Throughout this document, values are a machine-learned model's estimates of what the named functional would produce, not calculations or measurements. Some random noise has been added.

[ML-estimated HSE06] The binding energy of the complex (energy cost of separating the pair) for neutral pair from neutral constituents for Ca on Si's site next to Zr on Si's site in diamond cubic Si (Fd-3m) is about 2.6 eV.
In this work, the binding energy (positive if they attract) (between neutral defects) for the Bi_{Ge}–Fe_{i} center in zinc-blende SiGe (No. 216, an ordered alloy) at the ML-estimated HSE06 level is about 0.2 eV.
The value we adopt for the ML-estimated HSE06 binding energy (positive if they attract) (between neutral defects) of the Bi_Si–W_i center in diamond cubic Si is -0.2 eV.
For Pd on Si's site next to interstitial C in zinc-blende SiGe (F-43m, an ordered alloy), the ML-estimated HSE06 Eb (neutral pair from neutral constituents, energy released on pairing) is 1.7 eV.
In the case of the (Ag_Si–In_Ge) defect complex in zinc blende SiGe (an ordered alloy), the pairing energy (energy released on pairing) for neutral pair from neutral constituents from ML-estimated HSE06 is about 0.4 eV.
What does ML-estimated HSE06 give for the binding energy (positive if they attract) (between neutral defects) of the (S_Ge + Sn_Si) complex in zinc blende Si0.5Ge0.5 (long-range-ordered alloy)? about 1.2 eV.
The predicted complex binding energy (neutral defects, isolated defects minus complex) for the (v_Ge–Pt_Ge) defect complex in zinc blende Si0.5Ge0.5 (ordered alloy), using ML-estimated HSE06, is 2.0 eV.
Our ML-estimated HSE06 estimate of the binding energy (neutral defects, energy cost of separating the pair) for the complex formed by a tantalum interstitial defect and a nickel interstitial defect in Ge is 1.2 eV.
